{"compound": "Re(0001)/ML PdS₂ contact", "method": "ML-r²SCAN+rVV10", "ideal work of separation (unrelaxed) [J/m^2]": 3.47}